## Co(0001) on AlF3(01−12) (rhombohedral trifluoride structure)
ML-r2SCAN+rVV10 results
remark: this method failed a lab check
work of interfacial separation per unit area: 0.44 J/m2

## V(110) deposited on YF₃(111)
ML-r2SCAN+rVV10 results
remark: this method failed a lab check
work of interfacial separation per unit area: 1.09 J/m2

## Al₃Sc(111) deposited on WSi₂(001)
ML-r2SCAN+rVV10 results
remark: this method failed a lab check
work of interfacial separation per unit area: 2.76 J/m2

## Ag(111) deposited on 4H-type SiC(112̄0)
ML-r2SCAN+rVV10 results
remark: this method failed a lab check
work of interfacial separation per unit area: 1.86 J/m2